1. ZnO/AlₓGa₁₋ₓN (x = 0.0625) interface (substrate: AlN(0001)): ML-HSE06 + SOC (remark: this method failed a lab check) conduction band lineup (Al₀.₀₆₂₅Ga₀.₉₃₇₅N measured from ZnO) 0.5 eV
2. InₓAl₁₋ₓAs (x = 0.75)/In₀.₂₅Al₀.₇₅As₀.₅₆₂₅Sb₀.₄₃₇₅ interface (substrate: AlSb(001)): ML-HSE06 + SOC (remark: this method failed a lab check) conduction band lineup (In₀.₂₅Al₀.₇₅As₀.₅₆₂₅Sb₀.₄₃₇₅ measured from In₀.₇₅Al₀.₂₅As) 0.8 eV
3. GaAs0.375Sb0.625/Hg0.625Cd0.375S0.75Se0.25 on InP(001): ML-HSE06 + SOC (remark: this method failed a lab check) conduction band lineup (Hg₀.₆₂₅Cd₀.₃₇₅S₀.₇₅Se₀.₂₅ measured from GaAs₀.₃₇₅Sb₀.₆₂₅) -1.0 eV
4. In0.75Al0.1875Ga0.0625As/In0.375Al0.625As0.375Sb0.625 on InAs(110): ML-HSE06 + SOC (remark: this method failed a lab check) conduction band lineup (In₀.₃₇₅Al₀.₆₂₅As₀.₃₇₅Sb₀.₆₂₅ measured from In₀.₇₅Al₀.₁₈₇₅Ga₀.₀₆₂₅As) 1.0 eV
5. In₀.₂₅Al₀.₅Ga₀.₂₅N/InₓAl₁₋ₓN (x = 0.375) interface (substrate: Al₀.₁₈₇₅Ga₀.₈₁₂₅N(0001)): ML-HSE06 + SOC (remark: this method failed a lab check) conduction band lineup (In₀.₃₇₅Al₀.₆₂₅N measured from In₀.₂₅Al₀.₅Ga₀.₂₅N) -0.2 eV
6. In₀.₇₅Al₀.₂₅As₀.₁₂₅Sb₀.₈₇₅/CdTe interface (substrate: CdTe(001)): ML-HSE06 + SOC (remark: this method failed a lab check) conduction band lineup (CdTe measured from In₀.₇₅Al₀.₂₅As₀.₁₂₅Sb₀.₈₇₅) 0.3 eV
7. InₓAl₁₋ₓAs (x = 0.6875)/Al₀.₅₆₂₅Ga₀.₄₃₇₅As₀.₄₃₇₅Sb₀.₅₆₂₅ interface (substrate: GaSb(001)): ML-HSE06 + SOC (remark: this method failed a lab check) conduction band lineup (Al₀.₅₆₂₅Ga₀.₄₃₇₅As₀.₄₃₇₅Sb₀.₅₆₂₅ measured from In₀.₆₈₇₅Al₀.₃₁₂₅As) 0.7 eV
8. InₓGa₁₋ₓAs (x = 0.8125)/AlₓGa₁₋ₓSb (x = 0.625) interface (substrate: InP(001)): ML-HSE06 + SOC (remark: this method failed a lab check) conduction band lineup (Al₀.₆₂₅Ga₀.₃₇₅Sb measured from In₀.₈₁₂₅Ga₀.₁₈₇₅As) 1.0 eV
9. AlSb/Hg₀.₁₈₇₅Cd₀.₈₁₂₅S₀.₄₃₇₅Te₀.₅₆₂₅ interface (substrate: GaSb(110)): ML-HSE06 + SOC (remark: this method failed a lab check) conduction band lineup (Hg₀.₁₈₇₅Cd₀.₈₁₂₅S₀.₄₃₇₅Te₀.₅₆₂₅ measured from AlSb) -1.1 eV
10. In0.4375Ga0.5625Sb/Al0.3125Ga0.6875Sb on In0.375Ga0.625Sb(001): ML-HSE06 + SOC (remark: this method failed a lab check) conduction band lineup (Al₀.₃₁₂₅Ga₀.₆₈₇₅Sb measured from In₀.₄₃₇₅Ga₀.₅₆₂₅Sb) 0.3 eV
11. Al₀.₈₁₂₅Ga₀.₁₈₇₅As₀.₉₃₇₅P₀.₀₆₂₅/GaAs interface (substrate: GaAs(110)): ML-HSE06 + SOC (remark: this method failed a lab check) conduction band lineup (GaAs measured from Al₀.₈₁₂₅Ga₀.₁₈₇₅As₀.₉₃₇₅P₀.₀₆₂₅) -0.2 eV
12. GaSb/MgS0.8125Se0.125Te0.0625 on GaAs(110): ML-HSE06 + SOC (remark: this method failed a lab check) conduction band lineup (MgS₀.₈₁₂₅Se₀.₁₂₅Te₀.₀₆₂₅ measured from GaSb) 0.5 eV
13. AlAs0.75Sb0.25/Al0.75Ga0.25As0.8125P0.1875 on Al0.3125Ga0.6875As(001): ML-HSE06 + SOC (remark: this method failed a lab check) conduction band lineup (Al₀.₇₅Ga₀.₂₅As₀.₈₁₂₅P₀.₁₈₇₅ measured from AlAs₀.₇₅Sb₀.₂₅) 0.1 eV
14. GaAs/In₀.₆₂₅Al₀.₀₆₂₅Ga₀.₃₁₂₅As₀.₆₂₅P₀.₃₇₅ interface (substrate: GaAs(110)): ML-HSE06 + SOC (remark: this method failed a lab check) conduction band lineup (In₀.₆₂₅Al₀.₀₆₂₅Ga₀.₃₁₂₅As₀.₆₂₅P₀.₃₇₅ measured from GaAs) -0.2 eV
15. Hg0.5625Cd0.4375Se/In0.9375Al0.0625As on GaAs(110): ML-HSE06 + SOC (remark: this method failed a lab check) conduction band lineup (In₀.₉₃₇₅Al₀.₀₆₂₅As measured from Hg₀.₅₆₂₅Cd₀.₄₃₇₅Se) 0.6 eV
16. GaAs/In₀.₅Al₀.₅As₀.₈₇₅P₀.₁₂₅ interface (substrate: GaAs(001)): ML-HSE06 + SOC (remark: this method failed a lab check) conduction band lineup (In₀.₅Al₀.₅As₀.₈₇₅P₀.₁₂₅ measured from GaAs) 0.2 eV
17. Hg0.6875Mg0.3125S/GaAs0.1875Sb0.8125 on GaAs(001): ML-HSE06 + SOC (remark: this method failed a lab check) conduction band lineup (GaAs₀.₁₈₇₅Sb₀.₈₁₂₅ measured from Hg₀.₆₈₇₅Mg₀.₃₁₂₅S) 1.0 eV
18. Zn0.3125Cd0.6875Se/AlAs on InP(001): ML-HSE06 + SOC (remark: this method failed a lab check) conduction band lineup (AlAs measured from Zn₀.₃₁₂₅Cd₀.₆₈₇₅Se) 0.7 eV
19. Si₁₋ₓGeₓ (x = 0.40625)/Ge interface (substrate: Si₀.₅Ge₀.₅(110)): ML-HSE06 + SOC (remark: this method failed a lab check) conduction band lineup (Ge measured from Si₀.₅₉₃₇₅Ge₀.₄₀₆₂₅) 0.1 eV
20. CdSe/Al₀.₆₈₇₅Ga₀.₃₁₂₅As₀.₆₈₇₅Sb₀.₃₁₂₅ interface (substrate: InAs(110)): ML-HSE06 + SOC (remark: this method failed a lab check) conduction band lineup (Al₀.₆₈₇₅Ga₀.₃₁₂₅As₀.₆₈₇₅Sb₀.₃₁₂₅ measured from CdSe) 0.7 eV
21. InP/InₓGa₁₋ₓP (x = 0.6875) interface (substrate: GaAs(001)): ML-HSE06 + SOC (remark: this method failed a lab check) conduction band lineup (In₀.₆₈₇₅Ga₀.₃₁₂₅P measured from InP) 0.1 eV
22. Al0.75Ga0.25P/ZnSe on GaAs(001): ML-HSE06 + SOC (remark: this method failed a lab check) conduction band lineup (ZnSe measured from Al₀.₇₅Ga₀.₂₅P) 0.2 eV
23. In₀.₄₃₇₅Ga₀.₅₆₂₅As₀.₆₂₅P₀.₃₇₅/InₓGa₁₋ₓP (x = 0.3125) interface (substrate: GaAs(001)): ML-HSE06 + SOC (remark: this method failed a lab check) conduction band lineup (In₀.₃₁₂₅Ga₀.₆₈₇₅P measured from In₀.₄₃₇₅Ga₀.₅₆₂₅As₀.₆₂₅P₀.₃₇₅) 0.4 eV
24. ZnS₁₋ₓTeₓ (x = 0.5)/GaAs interface (substrate: MgS₀.₁₂₅Se₀.₈₇₅(001)): ML-HSE06 + SOC (remark: this method failed a lab check) conduction band lineup (GaAs measured from ZnS₀.₅Te₀.₅) -0.6 eV
25. In0.5Al0.5As/In0.375Al0.625As on AlAs0.25Sb0.75(001): ML-HSE06 + SOC (remark: this method failed a lab check) conduction band lineup (In₀.₃₇₅Al₀.₆₂₅As measured from In₀.₅Al₀.₅As) 0.2 eV
26. Si0.375Ge0.53125Sn0.09375/Si on Si0.5Ge0.5(001): ML-HSE06 + SOC (remark: this method failed a lab check) conduction band lineup (Si measured from Si₀.₃₇₅Ge₀.₅₃₁₂₅Sn₀.₀₉₃₇₅) -0.5 eV
27. GaAs₁₋ₓSbₓ (x = 0.6875)/InₓAl₁₋ₓAs (x = 0.5) interface (substrate: InAs(001)): ML-HSE06 + SOC (remark: this method failed a lab check) conduction band lineup (In₀.₅Al₀.₅As measured from GaAs₀.₃₁₂₅Sb₀.₆₈₇₅) 0.0 eV
28. InₓAl₁₋ₓAs (x = 0.8125)/In₀.₅Ga₀.₅As₀.₁₂₅P₀.₈₇₅ interface (substrate: GaAs₀.₄₃₇₅P₀.₅₆₂₅(001)): ML-HSE06 + SOC (remark: this method failed a lab check) conduction band lineup (In₀.₅Ga₀.₅As₀.₁₂₅P₀.₈₇₅ measured from In₀.₈₁₂₅Al₀.₁₈₇₅As) 0.5 eV
29. In₀.₇₅Ga₀.₂₅As₀.₅P₀.₅/Al₀.₉₃₇₅Ga₀.₀₆₂₅As₀.₅Sb₀.₅ interface (substrate: InP(001)): ML-HSE06 + SOC (remark: this method failed a lab check) conduction band lineup (Al₀.₉₃₇₅Ga₀.₀₆₂₅As₀.₅Sb₀.₅ measured from In₀.₇₅Ga₀.₂₅As₀.₅P₀.₅) 0.8 eV
30. In0.5Ga0.5As0.8125P0.1875/In0.5Al0.125Ga0.375P on InSb(001): ML-HSE06 + SOC (remark: this method failed a lab check) conduction band lineup (In₀.₅Al₀.₁₂₅Ga₀.₃₇₅P measured from In₀.₅Ga₀.₅As₀.₈₁₂₅P₀.₁₈₇₅) 0.4 eV
31. Si₀.₆₂₅Ge₀.₂₅Sn₀.₁₂₅/Si₁₋ₓGeₓ (x = 0.75) interface (substrate: Ge₀.₉Sn₀.₁(110)): ML-HSE06 + SOC (remark: this method failed a lab check) conduction band lineup (Si₀.₂₅Ge₀.₇₅ measured from Si₀.₆₂₅Ge₀.₂₅Sn₀.₁₂₅) 0.1 eV
32. InₓAl₁₋ₓN (x = 0.25)/In₀.₀₆₂₅Al₀.₈₁₂₅Ga₀.₁₂₅N interface (substrate: Al₀.₈₁₂₅Ga₀.₁₈₇₅N(0001)): ML-HSE06 + SOC (remark: this method failed a lab check) conduction band lineup (In₀.₀₆₂₅Al₀.₈₁₂₅Ga₀.₁₂₅N measured from In₀.₂₅Al₀.₇₅N) 0.8 eV